Q: What does ML-HSE06+D3 give for WMnK2O6 (space group P-31c)?
A: The largest atomic moment is 2.6 μB.

Q: What does ML-r2SCAN+rVV10 with HSE06 band edges give for S on Sc's site in Y3ScTe3SeS2 (space group P3) (in the growth that favours it most) (remark: further charges may be stable)?
A: The formation energy with Fermi level at valence band top (charge 0) is 2.5 eV.

Task: estimate the ML-r2SCAN result for Ga2Pt3Zn3 (space group Pmmm).
Answer: absorption of a small sphere in water (700 to 1350 nm) 4.1 μm²/μm³

Task: estimate the ML-r2SCAN result for Ni9Cu3Sr6As4N8 (space group Pccm).
Answer: highest plasma frequency 3.1 eV

Task: estimate the ML-r2SCAN result for Zn9Mg2Ca (space group P312).
Answer: interband ε2 (0.75 eV) 93

Q: What does ML-r2SCAN give for LuSiTiRu3 (space group P3m1)?
A: The magnetic moment is 0.00 μB per atom.

Q: What does ML-r2SCAN give for Cu2CaF8 (space group C2)?
A: The largest shear d is 15 pC/N.

Task: estimate the ML-r2SCAN result for ZnIrNi2 (space group Pmm2).
Answer: lowest plasmon 17 eV

Task: estimate the ML-r2SCAN result for Sc6YMg5 (space group Cmmm).
Answer: universal anisotropy index 5

Q: What does ML-r2SCAN give for Sn2Dy2O7 (space group Fd-3m) (remark: 4f levels left out)?
A: The predicted least direct gap is 3.6 eV.

Q: What does ML-r2SCAN with HSE06's shift give for a-B0.48Si0.45Hf0.07O1.76 (remark: a learned potential made the glass; this method failed a lab check)?
A: The refractive index at 633 nm is 1.50.

Task: estimate the ML-r2SCAN+rVV10 result for Mg(H2PO2)2·6H2O (space group P4_2/nmc).
Answer: distance to the next conduction band 0.6 eV